Estimates, from a fitted model

Columns: ML-estimated c lattice parameter [Å]; ML-estimated volume per atom [Å³/atom]
F$_2$O$_5$Se$_2$ [No. 114] 7.01, 15.17
Pr$_4$SnB$_2$Ir [No. 140] 11.13, 22.8
LiV3Se2O12 [P63] 9.87, 12.67
TeZnNi$_2$ [No. 194] 6.94, 15.25
TiMnF$_6$ [No. 84] 11.55, 14.40
La$_5$Al$_2$Sn [No. 140] 11.77, 31.2
Ba3GdInO6 [R-3c] 13.91, 17.32
ScMnAsO [P4/nmm] 9.22, 15.75